Approximate values from a learned model for possibly hypothetical materials (not calculations):

ML-DFT (r2SCAN) run on RhYO3 [R-3c] finished: vibrational Helmholtz energy A_vib at 100 K = 62.9 meV per atom
ML-DFT (r2SCAN) run on F₆InSiTl [P3m1] finished: vibrational Helmholtz energy A_vib at 100 K = 45.3 meV per atom
ML-DFT (r2SCAN) run on GaNa₄O₂₄Sc₃Si₈ [C2/c] finished: vibrational Helmholtz energy A_vib at 100 K = 86.4 meV per atom
ML-DFT (r2SCAN) run on BeH₄Rb₂ [P6̄2m] finished: vibrational Helmholtz energy A_vib at 100 K = 113.2 meV per atom